Approximate values: calculated results with some random noise added.

The approximate r2SCAN result for the Gibbs free energy of grain boundary segregation of O in Ag at 850 K is -0.5 eV.
For Pt in the Pd matrix (T = 500 K), the Gibbs free energy of grain boundary segregation at the approximate r2SCAN level of theory is about 0.02 eV.
Note on Sc in the Au matrix (T = 750 K): Gibbs free energy of grain boundary segregation with approximate r2SCAN is -0.35 eV.
Our approximate r2SCAN estimate of the Gibbs free energy of grain boundary segregation for In in Au at 550 K is -0.4 eV.
Question: For Zr in Ir at 750 K, what is the Gibbs free energy of grain boundary segregation in approximate r2SCAN? Answer: about -0.70 eV.
Q: What is the approximate r2SCAN Gibbs free energy of grain boundary segregation for Au in the Ag matrix (T = 750 K)? A: -0.29 eV.
Using approximate r2SCAN, we find that the Gibbs free energy of grain boundary segregation for Y in the Au matrix (T = 900 K) is -0.3 eV.
Next is F in the Al matrix (T = 800 K), where approximate r2SCAN puts the Gibbs free energy of grain boundary segregation at -0.8 eV.
For Na in the Ta matrix (T = 500 K), we find the approximate r2SCAN Gibbs free energy of grain boundary segregation to be about -1.08 eV.
The Gibbs free energy of grain boundary segregation that approximate r2SCAN assigns to Be in the Ta matrix (T = 650 K) is -2.7 eV.
Result for Mg in the Cu matrix (T = 400 K), approximate r2SCAN level, Gibbs free energy of grain boundary segregation: -0.4 eV.
